Machine-learning estimates for possibly hypothetical materials:

Calculations on rhombohedral RbErS2(10-14) covered by monoclinic Ir4Si5(001), coincidence cell 3 with ML-r2SCAN+rVV10 with HSE06 band edges (remark: this method failed a lab check; 4f levels left out) yield a Schottky barrier Φ_n of 0.8 eV.
With ML-DFT-HSE06, we obtain for V2GaPO9 (P-43m) an ε_∞ of 2.9.